Neural-network predictions for possibly hypothetical materials (not first-principles results)

We ran ML-r²SCAN on rhombohedral Ta5VTcW [R3m, No. 160] and found that its estimated band gap is 0.00 eV.
When orthorhombic Sr2AgSb [Amm2, No. 38] is calculated with ML-r2SCAN+rVV10, the estimated band gap is 0.00 eV.
We ran ML-r2SCAN+rVV10 on trigonal BiIn3Se6 [P3m1, No. 156] and found that its estimated band gap is 0.73 eV.
We ran ML-r2SCAN+U on monoclinic Ba2AcTaO6 [P21/c, No. 14] and found that its estimated band gap is 4.22 eV.
When cubic Ca3BN3 [P213, No. 198] is calculated with ML-r²SCAN, the estimated band gap is 2.28 eV.
We ran ML-r²SCAN on orthorhombic Sc3AlO [Cmmm, No. 65] and found that its estimated band gap is 0.00 eV.
When La2SnRh3Ga4 [P-4m2] is calculated with ML-r²SCAN, the estimated band gap is 0.00 eV.
When tetragonal MnPt2 [P-421m, No. 113] is calculated with ML-r²SCAN, the estimated band gap is 0.00 eV.